| compound | space group | case | theory | remark | result |
|---|---|---|---|---|---|
| CaCo(SeO3)2 | Cmm2, no. 35 | T = 300 K | ML-r2SCAN+U | - | κL (isotopically pure) 2.2 W/(m K) |
| ZrTaCu2Te5 | Fd-3m, no. 227 | (111) facet | ML-r2SCAN+D4 | - | work function Φ 4.5 eV |
| ScNiSi/BP(001) | - | - | ML-r²SCAN | - | interfacial energy 1.0 J/m² |
| Ca(OH)F | Pmn21 | - | ML-r2SCAN, quasi-harmonic to first order | - | mean linear thermal expansion coefficient at 300 K from r2SCAN 16 ppm/K |
| ordered As2TeS2 | I41/amd, no. 141 | S interstitial migration, path: the easiest | ML-r2SCAN on a learned potential's paths | - | migration energy 0.5 eV |
| non-crystalline Fe76Si20C4 (at.%) | - | - | ML-r²SCAN | a learned potential made the glass | volumetric mass density 7.0 g/cm³ |
| MgNbO3 | Cmcm, no. 63 | neutral Va_O, under oxygen-rich conditions | ML-r²SCAN | - | formation enthalpy 5.9 eV |
| Zr25Te48 | P-31m, no. 162 | (11-22) facet | ML-r2SCAN+D4 | - | work function Φ 4.6 eV |
| Ba2Ag2In | P4/mbm, no. 127 | - | ML-r2SCAN+rVV10 | - | shear modulus 14 GPa |
| CdGa4Sb4Se | R3m, no. 160 | Eu_Cd, under the most favorable growth conditions for the defect | ML-r2SCAN+rVV10 with HSE06 band edges | further charges may be stable | defect formation energy with EF halfway between the VBM and CBM 1.4 eV |
| Sc6IrSe3S2 | C2/m, no. 12 | - | ML-r²SCAN | - | shear modulus 50 GPa |
| Er4VCr2Ge24Pt9 | R3m, no. 160 | - | ML-r²SCAN | - | bulk modulus B 117 GPa |